# Values estimated by a neural network for materials that may not exist (not calculations)

Q: What does ML-r²SCAN+rVV10 give for orthorhombic Ag₂O₃(010) with an orthorhombic Ru₄Si₃(001) overlayer (remark: this method failed a lab check)?
A: The W_sep is 6.06 J m⁻².

Q: What does ML-r2SCAN give for crystalline Ru3Lu on amorphous Al2O3 with 2 O/nm² between them (remark: a learned potential made the glass; this method failed a lab check)?
A: The Φm,eff is 4.16 eV.

Q: What does ML-HSE06 + spin-orbit coupling give for the interface of Al₀.₁₈₇₅Ga₀.₈₁₂₅As₀.₇₅P₀.₂₅ with GaAsP (P fraction 0.1875) (substrate: GaAs(001)) (remark: this method failed a lab check)?
A: The conduction-band edge of GaAs₀.₈₁₂₅P₀.₁₈₇₅ above that of Al₀.₁₈₇₅Ga₀.₈₁₂₅As₀.₇₅P₀.₂₅ is -0.15 eV.

Task: estimate the ML-r²SCAN+rVV10 result for monoclinic PrY₃S₆ (P2₁/m, #11).
Answer: directionally averaged lattice thermal conductivity κl at 300 K for a monoisotopic composition (Peierls–Boltzmann equation, r2SCAN) 3.9 W/(m·K)

Q: What does ML-r²SCAN+rVV10 give for the (1 1 0) face of monoclinic Rb₃NaCu₅Pb₃Se₉ (Cm, #8)?
A: The work function φ is 4.35 eV.

Task: estimate the ML-r²SCAN+rVV10 result for the (011̄2) face of trigonal LaAgCdAs₂ (P3m1, #156).
Answer: γ_surf 0.80 J m⁻²

Q: What does ML-PBEsol give for the (1 3 0) face of orthorhombic HfCo (Cmcm, #63)?
A: The γ_surf is 2.16 J m⁻².

Task: estimate the ML-r2SCAN result for RbZnIn2P3 (Ama2).
Answer: estimated band gap 0.79 eV

Q: What does ML-r²SCAN+U give for the (1 0 0) face of monoclinic LiAlP₂O₇ (P2₁, #4)?
A: The VBM depth below vacuum is 7.90 eV.

Q: What does ML-r²SCAN with HSE06 band edges give for a film of Hf₅Si₃ on AlSb(001) (remark: this method failed a lab check)?
A: The electron Schottky barrier is 0.98 eV.

Task: estimate the ML-r2SCAN result for the (2 0 3̄) face of monoclinic Sc₄HfO₄ (C2/m, #12).
Answer: γ_surf 1.14 J m⁻²

Q: What does ML-r²SCAN+rVV10 give for B2 YAg(100) with a cubic SrS(100) overlayer, coincidence cell 3 (remark: this method failed a lab check)?
A: The W_sep is 1.13 J m⁻².